Estimates, from a fitted model

ML-estimated point of fusion [K]
Ce₄P₉ is 1709
NdSCl is 1547
EuPSi₃ is 1382
Cs3YbCl6 (Fm-3m) is 1054
Zr₂Al₃Co₃C₅ is 1927
Ca₂Ge₂S₃O₃F₁₈ is 426
Cs₂Sn(AsSe₃)₂ is 774
LaHf₂ is 1759